Surrogate-model predictions

polar orthorhombic HfO₂ (No. 29), complex formed by Sn on the Hf site and W on the Hf site (Sn_Hf–W_Hf) | surrogate HSE06 (remark: shallow levels aren't counted) | E(+/0) - E_VBM 3.51 eV
wurtzite BeO, complex formed by Zn on the Be site and an interstitial H atom (Zn_Be–Hᵢ) | estimated HSE06 (remark: shallow levels aren't counted) | E(-/3-) - E_VBM 9.06 eV
cubic In₂O₃, complex formed by I on the O site and S on the O site (I_O–S_O) | estimated HSE06 (remark: shallow levels aren't counted) | E(5+/3+) - E_VBM 0.51 eV
ZB InP, complex formed by Ga on the P site and Te on the P site (Ga_P–Te_P) | ML-predicted HSE06 (remark: shallow levels aren't counted) | E(+/0) - E_VBM 0.62 eV
Si-I, complex formed by an Au substitutional and a Pt substitutional (Au_Si–Pt_Si) | ML-estimated HSE06 (remark: shallow levels aren't counted) | E(-/2-) - E_VBM 1.04 eV
α-GaN, complex formed by Fe on the Ga site and Ti on the Ga site (Fe_Ga–Ti_Ga) | ML-HSE06 (remark: shallow levels aren't counted) | E(+/0) - E_VBM 2.11 eV
sinoite (N₂OSi₂), complex formed by Be on the Si site and an O-site vacancy (Be_Si–V_O) | surrogate HSE06 (remark: shallow levels aren't counted) | E(0/-) - E_VBM 2.65 eV
cubic diamond (C), complex formed by an interstitial Cl atom and an interstitial Li atom (Clᵢ–Liᵢ) | ML-predicted HSE06 (remark: shallow levels aren't counted) | E(2+/+) - E_VBM 1.38 eV
cubic O₃Y₂, complex formed by Ca on the Y site and Sr on the Y site (Ca_Y–Sr_Y) | ML-HSE06 (remark: shallow levels aren't counted) | E(+/0) - E_VBM 0.48 eV
quartz (O₂Si) (No. 154), complex formed by Al on the Si site and Te on the O site (Al_Si–Te_O) | surrogate HSE06 (remark: shallow levels aren't counted) | E(3+/+) - E_VBM 1.04 eV
diamond-cubic Ge, complex formed by a B substitutional and an interstitial Be atom (B_Ge–Beᵢ) | ML-HSE06 (remark: shallow levels aren't counted) | E(+/-) - E_VBM 0.56 eV
β-Si3N4 (P63/m), C on Si's site next to Ta on Si's site | estimated HSE06 (remark: shallow levels aren't counted) | E(2+/+) - E_VBM 0.03 eV
molybdenite (MoS₂) (No. 194), complex formed by As on the Mo site and P on the S site (As_Mo–P_S) | estimated HSE06 (remark: shallow levels aren't counted) | E(0/-) - E_VBM 0.64 eV
zinc blende CdTe (No. 216), complex formed by Ba on the Cd site and an interstitial Cl atom (Ba_Cd–Clᵢ) | estimated HSE06 (remark: shallow levels aren't counted) | E(+/-) - E_VBM 0.58 eV
hexagonal La₂O₃, complex formed by an interstitial Cr atom and an interstitial Li atom (Crᵢ–Liᵢ) | estimated HSE06 (remark: shallow levels aren't counted) | E(-/2-) - E_VBM 5.23 eV
HfO₄Zr (No. 7), complex formed by Ca on the Hf site and an interstitial N atom (Ca_Hf–Nᵢ), alloy in an ordered configuration | estimated HSE06 (remark: shallow levels aren't counted) | E(2+/+) - E_VBM 1 eV